ErAu2In (space group Fm-3m), (100) surface by ML-RPBE => adsorption energy of O by RPBE -1.14 eV
HgGaSCl (space group P3m1, No. 156) by ML-r2SCAN+rVV10 => electron effective mass 0.261 m_e
SnSiOx glass (Sn:Si = 68:32) by ML-r2SCAN+rVV10 (remark: a learned potential made the glass) => density 5.09 g/cm³
CdMg2Se3 (space group Imm2), temperature: 300 by ML-r2SCAN+rVV10 => mean lattice thermal conductivity with one isotope of each element at 300 K by the Boltzmann equation in r2SCAN 7.5 W/(m K)
Ba₈Sc₂Al₁₈Ni₆Au₃ (space group R32, No. 155) by ML-r2SCAN => plasma frequency 2.07 eV
monolayer GaS on NiSi2(110) by ML-r2SCAN+rVV10 with HSE06 band edges (remark: this method failed a lab check) => electron barrier 1.08 eV
IrS₆Br₃ (space group R3̄c, No. 167) by ML-r2SCAN+rVV10 => bulk modulus 18.0 GPa
Li2Si2O5 (space group P21) by ML-r2SCAN => static dielectric constant 5.09
LaSeI (space group P4/nmm, No. 129), (101)-oriented surface by ML-r2SCAN+D4 => ionization potential 6.14 eV
NbP (001) [I4₁md] on top of Sr (0001) [P6₃/mmc] by ML-r2SCAN+rVV10 (remark: this method failed a lab check) => work of separation 2.23 J/m²
FeAsO3 (space group R-3c), (10-14) surface, from the bulk band edges by ML-r2SCAN+U => ionization potential 6.37 eV
Al₀.₇₅Ga₀.₂₅As₀.₂₅Sb₀.₇₅/Al₀.₃₇₅Ga₀.₆₂₅As₀.₀₆₂₅Sb₀.₉₃₇₅ grown on InAs(001) by ML-HSE06+SOC (remark: this method failed a lab check) => hole barrier from the first layer into the second -0.24 eV
LaNdSeO₆ (space group P3̄1c, No. 163) by ML-HSE06 => electronic permittivity 3.77
film of Cr (110) on BaSO₄ (100) (baryte structure) by ML-r2SCAN+rVV10 with HSE06 band edges => electron barrier 2.86 eV
amorphous SiO₂/HfO₂ interface modified by an oxide layer of 75 at.% Ta and 25 at.% Sc on a cation basis by ML-r2SCAN (remark: a learned potential made the glass; this method failed a lab check; the HfO2 is largely crystalline) => threshold shift -0.119 V
P42/n Hf3Ge(110) on Pnma ZrPtGe(001) by ML-r2SCAN+rVV10 (remark: this method failed a lab check) => work of separation 4.13 J/m²